* Cu4Nb5Sc3 in P4/mmm: ML-r2SCAN meta-GGA volume 17.1 Å³/atom